Learned estimates of DFT results for known or invented materials (not calculations).

We ran ML-r2SCAN+rVV10 on the (110) surface of CaPtIn (Pnma) and found that its workfunction is 3.56 eV. We ran ML-r2SCAN with HSE06 band edges on a F dopant on an O site in Mg3TeO6 (R-3, no. 148) (in the growth limit that most favours this defect) (remark: further charges may be stable) and found that its ΔHf (EF = E_VBM + Eg/2) is 0.58 eV.